Surrogate-model predictions

## alpha-quartz SiO2, Zn_Si-V_Si complex
estimated HSE06 results
binding energy (positive if they attract) (Fermi level at the valence band's top): 2.87 eV

## diamond-cubic Ge (Fd-3m), extra, interstitial copper atom paired with an extra, interstitial sodium atom
ML-HSE06 results
remark: shallow levels aren't counted
transition level above valence band (+2/0): 0.64 eV

## 4H-SiC (P63mc), one Mg atom in place of a host Si atom immediately neighbouring the Ga-on-C substitution
surrogate HSE06 results
remark: shallow levels aren't counted
location of ε(0/-1) above the valence band edge: 1.38 eV

## rutile TiO2, Cu on Ti's site next to interstitial Cu
ML-estimated HSE06 results
remark: shallow levels aren't counted
+3/+2 ionization level above the VBM: 0.13 eV